- cubic Fe(100)/cubic SrTiO$_3$(110) interface: ML-r2SCAN+rVV10 with HSE06 band edges (remark: this method failed a lab check) electron injection barrier 0.2 eV
- orthorhombic NiSi(001)/cubic BeSe(100) interface: ML-r2SCAN+rVV10 with HSE06 band edges (remark: this method failed a lab check) electron injection barrier 1.7 eV
- tetragonal Ta$_2$B(101)/hexagonal CuScO$_2$(10-10) interface: ML-r2SCAN+rVV10 with HSE06 band edges (remark: this method failed a lab check) electron injection barrier 1.5 eV
- hexagonal Zr$_5$Al$_3$C(10-10)/SrZrAs$_2$(001) [P4/nmm] interface: ML-r2SCAN+rVV10 with HSE06 band edges (remark: this method failed a lab check) electron injection barrier -0.2 eV
- I4/mmm SrGa4(101) on Pn-3m SiC2N4(100): ML-r2SCAN+rVV10 with HSE06 band edges (remark: this method failed a lab check) electron injection barrier 2.6 eV
- C49 ZrSi$_2$(021)/rhombohedral RbTmO$_2$(10-14) interface, lattice match 2: ML-r2SCAN+rVV10 with HSE06 band edges (remark: this method failed a lab check; 4f levels left out) electron injection barrier 1.8 eV
- tetragonal Mo$_5$Si$_3$(101)/scheelite-type CaWO$_4$(001) interface: ML-r2SCAN+rVV10 with HSE06 band edges (remark: this method failed a lab check) electron injection barrier 1.0 eV
- tetragonal Pd$_4$Se(100)/tetragonal GeO$_2$(101) interface: ML-r2SCAN+rVV10 with HSE06 band edges (remark: this method failed a lab check) electron injection barrier 0.9 eV
- Co2Si-type Ni$_2$Ge(001)/hexagonal AcBr$_3$(10-11) interface: ML-r2SCAN+rVV10 with HSE06 band edges (remark: this method failed a lab check) electron injection barrier 1.9 eV
- α-Co$_2$Si(100)/cubic CaTe(100) interface: ML-r2SCAN+rVV10 with HSE06 band edges (remark: this method failed a lab check) electron injection barrier 0.8 eV
- 3C-Ag(110)/tetragonal AgInSe$_2$(110) interface: ML-r2SCAN+rVV10 with HSE06 band edges (remark: this method failed a lab check) electron injection barrier 0.0 eV
- hexagonal Cd(10-10)/rhombohedral LaCuO$_2$(01-12) interface: ML-r2SCAN+rVV10 with HSE06 band edges (remark: this method failed a lab check) electron injection barrier 1.5 eV
- orthorhombic PtGe$_2$(101)/cubic ZnTe(100) interface: ML-r2SCAN+rVV10 with HSE06 band edges (remark: this method failed a lab check) electron injection barrier 1.5 eV
- CsCl-type YAg(111)/hexagonal Si$_3$N$_4$(10-10) interface: ML-r2SCAN+rVV10 with HSE06 band edges (remark: this method failed a lab check) electron injection barrier 3.1 eV
- tetragonal CuAl$_2$(110)/MoS$_3$(100) [Pnma] interface: ML-r2SCAN+rVV10 with HSE06 band edges (remark: this method failed a lab check) electron injection barrier 0.4 eV
- cubic ScAl$_3$(100)/InSe(0001) [P-6m2] interface: ML-r2SCAN+rVV10 with HSE06 band edges (remark: this method failed a lab check) electron injection barrier 0.1 eV